Estimated by a model fitted to DFT

## fcc Al(100) grown on Pu2C3-type Y2C3(110)
estimated r2SCAN+rVV10 results
work of interfacial separation: 2.01 J/m²

## Pnnm FeAs2(010) on Fm-3m PbS(100)
estimated r2SCAN+rVV10 results
work of interfacial separation: 0.45 J/m²

## orthorhombic AuSn4(010) grown on cubic SrSe(100)
estimated r2SCAN+rVV10 results
remark: this method failed a lab check: work of separation
work of interfacial separation: 0.73 J/m²

## bcc W(110) grown on cubic TiRu(100)
estimated r2SCAN+rVV10 results
work of interfacial separation: 5.35 J/m²

## trigonal Ni2In3(10-10) grown on cubic NiAl(110)
estimated r2SCAN+rVV10 results
work of interfacial separation: 2.42 J/m²

## cubic YZn(110) grown on cubic Nb3Pt(110)
estimated r2SCAN+rVV10 results
work of interfacial separation: 3.69 J/m²

## bcc Nb(110) grown on monoclinic Co2Al9(001)
estimated r2SCAN+rVV10 results
work of interfacial separation: 3.89 J/m²

## tetragonal CoGa3(001) grown on cubic ScAuSn(100)
estimated r2SCAN+rVV10 results
remark: this method failed a lab check: work of separation
work of interfacial separation: 2.65 J/m²

## orthorhombic Y4C5(100) grown on cubic GaAs(110)
estimated r2SCAN+rVV10 results
remark: this method failed a lab check: work of separation
work of interfacial separation: 1.14 J/m²

## cubic SrHg(111) grown on orthorhombic Pd2B(010)
estimated r2SCAN+rVV10 results
work of interfacial separation: 2.26 J/m²

## orthorhombic CaAg(010) grown on cubic Pd13Te3(111)
estimated r2SCAN+rVV10 results
work of interfacial separation: 2.95 J/m²

## cubic CrN(100) grown on tetragonal InPS4(100)
estimated r2SCAN+rVV10 results
work of interfacial separation: 0.5 J/m²